# ML estimates for real and hypothetical materials

We ran ML-r2SCAN meta-GGA on amorphous Mo76Ti13Sr11 (remark: a learned potential made the glass) and found that its mass density ρm is 7.9 g cm⁻³.